formula; symmetry; case; method; remark; result
InAsSe3S; P1; -; ML-HSE06, on the structure from r2SCAN+rVV10; -; optical dielectric constant ε_∞ calculated with HSE06 6.46
amorphous K8Ge29As22S41 (at.%); -; -; ML-r2SCAN+rVV10; a learned potential made the glass; mass per unit volume 3.62 g/cm^3
a-Be0.9Zr0.1O1.1/4H-SiC gate stack; -; -; ML-r2SCAN with hybrid band edges; "a learned potential made the glass; this method failed a lab check"; ΔE_c (insulator minus the semiconductor) 1.67 eV
tetragonal MgF2 (100) on top of orthorhombic SrGd2O4 (001); -; -; ML-r2SCAN+rVV10; this method failed a lab check; work of interfacial separation 1.13 J m⁻²
BiSc0.25Al0.75O3/BaSn0.75Zr0.25O3 heterostructure, (001) orientation, at the in-plane lattice constant of NdScO3; -; -; an ML model of a dielectric-dependent hybrid+SOC; this method failed a lab check; conduction-band edge of the second layer above that of the first layer 0.81 eV
YLa2N2; R-3m; -; ML-r2SCAN+rVV10; -; G-modulus 27.0 GPa
Zr3CoFe2; P6/mmm; (20-21) slab; ML-DFT-r2SCAN; -; E_surf 1.97 J m⁻²
film of rock-salt LiH (100) on cubic K2SiF6 (110); -; -; ML-r2SCAN+rVV10 with HSE06 band edges; -; valence-band edge of the film above that of the substrate 5.67 eV
MgB9O16H3; P1; -; ML-DFT-HSE06; -; predicted VBM–CBM gap 7.96 eV
Ba7Mg3Li10N10; C222; (510) slab; ML-DFT-r2SCAN; -; ionization energy 2.04 eV
Ce (111) deposited on YF3 (111) (β-YF3 structure); -; -; ML-r2SCAN+rVV10 with HSE06 band edges; -; E_c − E_F at the interface 2.78 eV
Ce (001) deposited on CaWO4 (001) (scheelite structure); -; -; ML-r2SCAN+rVV10 with HSE06 band edges; -; E_c − E_F at the interface 0.83 eV